Rough figures, taken from calculations and perturbed at random

crystal	space group	system	functional	(1-/0) defect level above the top of the valence band [eV]
4H-SiC	P63mc	Ti on Si's site next to interstitial C	approximate HSE	2.32